Surrogate-model predictions

Q: What does estimated HSE06 give for tin substituting for magnesium beside sodium in place of one magnesium atom in MgO in Fm-3m (remark: shallow levels aren't counted)?
A: The thermodynamic charge transition level (+1/-1) from the valence band is 4.94 eV.